Al6Zn6Sn3Sb14P4 (P21, #4) was studied in ML-DFT-r2SCAN, where its electronic permittivity by r2SCAN equals 13. Na7VO6 (P42/nnm) was studied in ML-DFT-r2SCAN, where its electronic permittivity by r2SCAN equals 2.9. Na6CdSe4 (P63mc, #186) was studied in ML-DFT-HSE06, where its electronic permittivity equals 4.0. Within ML-DFT-HSE06, MgBeHf2As4 (I-4, #82) is found to have an electronic permittivity of 10. BiAuSc2O6 (Ibca, #73) was studied in ML-DFT-r2SCAN, where its electronic permittivity by r2SCAN equals 5.9. Within ML-r2SCANh, C26H32N2 (P-1, #2) is found to have an electronic permittivity of 2.8. Within ML-DFT-r2SCAN, BaLaInSe4 (P21/m) is found to have an electronic permittivity by r2SCAN of 6.3. Within ML-DFT-r2SCAN, BaRaO2 (Pm-3m) is found to have an electronic permittivity of 4.2. Within ML-DFT-r2SCAN, Cs4HfSe4 (P-43n, #218) is found to have an electronic permittivity by r2SCAN of 3.4. Within ML-DFT-HSE06, ReTcSe2S2 (P-1) is found to have an electronic permittivity of 11. Ba2TbNbO6 (I4/m, #87) was studied in ML-DFT-r2SCAN, where its electronic permittivity equals 4.5. VMoO5 (P-1, #2) was studied in ML-r2SCAN+U and HSE06, where its electronic permittivity equals 5.5. Within ML-DFT-HSE06, Fr2RbOsF8 (Fd-3m, #227) is found to have an electronic permittivity of 2.2. La2Bi4O9 (C2, #5) was studied in ML-DFT-HSE06, where its electronic permittivity equals 5.2. Ba2CdTeO6 (R-3) was studied in ML-DFT-HSE06, where its electronic permittivity equals 3.9. AlGaSnF8 (Amm2, #38) was studied in ML-DFT-HSE06, where its electronic permittivity equals 2.5. Within ML-DFT-r2SCAN, Ca2HfO4 (P42/ncm, #138) is found to have an electronic permittivity by r2SCAN of 3.7. BaAs (P-62m, #189) was studied in ML-r2SCAN and r2SCAN+rVV10, where its electronic permittivity equals 7.4. Within ML-DFT-r2SCAN, Na2TiN2 (P213, #198) is found to have an electronic permittivity of 5.2. Within ML-DFT-HSE06, CuTiTaO5 (P21/c, #14) is found to have an electronic permittivity of 4.7. Within ML-DFT-HSE06, PtOS (P3m1, #156) is found to have an electronic permittivity of 11. Within ML-DFT-HSE06, SrSe4S (P1, #1) is found to have an electronic permittivity of 6.6. W7PoO24 (Cmce) was studied in ML-HSE06, on the structure from r2SCAN+U, where its electronic permittivity equals 5.5. BiTlO3 (R-3) was studied in ML-DFT-r2SCAN, where its electronic permittivity by r2SCAN equals 6.3. Ca4SnTe2S3 (R-3m) was studied in ML-DFT-r2SCAN, where its electronic permittivity by r2SCAN equals 6.9. α-BeSO4 was studied in ML-r2SCAN+U, where its electronic permittivity equals 2.3. MgNd2Nb2O9 (Cmc21, #36) was studied in ML-DFT-HSE06, where its electronic permittivity equals 4.4. PbHf15O32 (P1, #1) was studied in ML-DFT-r2SCAN, where its electronic permittivity by r2SCAN equals 4.7. In2NaVCl6 (R-3m, #166) was studied in ML-DFT-HSE06, where its electronic permittivity equals 3.6. Within ML-DFT-r2SCAN, Ca2NbN3 (I4/m) is found to have an electronic permittivity of 5.4. RbCuCl3 (P6122, #178) was studied in ML-r2SCAN+rVV10 and HSE06, where its electronic permittivity equals 3.0. U2Ta2O11 (P21/c, #14) was studied in ML-DFT-HSE06, where its electronic permittivity equals 4.3.